Calculated results with some random noise added

{"compound": "corundum (Al2O3)", "system": "Mg on the Al sublattice next to a single H interstitial", "method": "approximate HSE06", "thermodynamic charge transition level (+2/0) from the valence band [eV]": 1.01}
{"compound": "α-quartz SiO2", "system": "single C atom replacing O with Hf on the Si sublattice as its nearest neighbour", "method": "approximate HSE06", "remark": "C_O–Hf_Si(+2) may not be converged; C_O–Hf_Si(+1) may not be converged; the host may rearrange around C_O–Hf_Si(+1); the host may rearrange around C_O–Hf_Si(+2)", "+2/+1 thermodynamic level (from VBM) [eV]": 2.73}